Properties predicted by machine learning for known or invented materials.

With ML-r²SCAN with HSE06 band edges, we obtain for the CuTe–CdS (0001) interface (remark: this method failed a lab check) an n-SBH of 0.37 eV.